Estimates from a network trained on simulations for real and hypothetical materials (not calculations):

| Compound | Space group | Case | Theory | VBM depth below vacuum [eV] |
|---|---|---|---|---|
| (101) BaCaSi surface | Pnma, no. 62 | from the bulk band edges | ML-HSE06 | 2.53 |